Surrogate-model predictions

Task: estimate the ML-estimated r2SCAN+rVV10 result for P6₃/mmc Ru(101̄0) covered by Fm3̄m Ag(100).
Answer: work of separation (WoS) 2.9 J/m²

Q: What does ML-estimated r2SCAN+rVV10 give for Fm-3m NbN(100) on Pcca BiGaO3(100) (remark: this method failed a lab check: work of separation)?
A: The work of separation (WoS) is 1.9 J/m².

Task: estimate the ML-estimated r2SCAN+rVV10 result for Pm3̄m TmMg(100) covered by R3̄m Ti₈C₅(011̄2).
Answer: work of separation (WoS) 2.4 J/m²

Q: What does ML-estimated r2SCAN+rVV10 give for Fm3̄m TmN(100) covered by Pnma Nb₂C(100) (remark: this method failed a lab check: work of separation)?
A: The work of separation (WoS) is 2.7 J/m².

Q: What does ML-estimated r2SCAN+rVV10 give for C2/m NbSb2(10-1) on Pm-3n Nb3Ge(100)?
A: The work of separation (WoS) is 2.6 J/m².

Q: What does ML-estimated r2SCAN+rVV10 give for Fm-3m NbC(100) on I4/mcm Zr2Si(001)?
A: The work of separation (WoS) is 3.2 J/m².

Task: estimate the ML-estimated r2SCAN+rVV10 result for Sr(001) on niobium monoxide-type NbO(110) (remark: this method has passed no lab check, and failed one on pairs that react).
Answer: interfacial cleavage energy 1.7 J/m²

Q: What does ML-estimated r2SCAN+rVV10 give for C2/m TaSb₂(101̄) covered by Fd3̄m YNi₂(110)?
A: The work of separation (WoS) is 2.4 J/m².

Q: What does ML-estimated r2SCAN+rVV10 give for Pm3̄m ZrIr₃(111) covered by P2₁3 CoSi(111)?
A: The work of separation (WoS) is 4.3 J/m².

Task: estimate the ML-estimated r2SCAN+rVV10 result for R3̄m GeSb₂Te₄(0001) covered by F4̄3m BeSe(111)A.
Answer: work of separation (WoS) 0.3 J/m²

Q: What does ML-estimated r2SCAN+rVV10 give for P-3m1 Ag2F(10-10) on P-3m1 Rb2PtC2(10-10) (remark: this method failed a lab check: work of separation)?
A: The work of separation (WoS) is 0.6 J/m².

Q: What does ML-estimated r2SCAN+rVV10 give for Pm3̄n Nb₃Ge(111) covered by Pm3̄m RuAl(111)?
A: The work of separation (WoS) is 6.3 J/m².

Task: estimate the ML-estimated r2SCAN+rVV10 result for Pnma Ir2Si(010) on P-43m Cu3VSe4(100) (remark: this method failed a lab check: work of separation).
Answer: work of separation (WoS) 1.4 J/m²

Q: What does ML-estimated r2SCAN+rVV10 give for I4/mcm AgAuF₄(112) covered by Fm3̄m Co₂FeSi(111) (remark: this method failed a lab check: work of separation)?
A: The work of separation (WoS) is 2.9 J/m².

Q: What does ML-estimated r2SCAN+rVV10 give for Fm3̄m PbS(100) covered by I4/mcm RbN₃(001)?
A: The work of separation (WoS) is 0.3 J/m².

Q: What does ML-estimated r2SCAN+rVV10 give for R3̄m CuGaO₂(011̄2) covered by R32 Ni₃S₂(101̄1) (remark: this method failed a lab check: work of separation)?
A: The work of separation (WoS) is 0.9 J/m².